Crystal, Symmetry, Method, Predicted minimum direct energy gap [eV]
Ba2Na2SeSF2, P4mm, ML-HSE06, 3.83
Si2Te3RuSe21, R3, ML-r2SCAN+rVV10, 0.95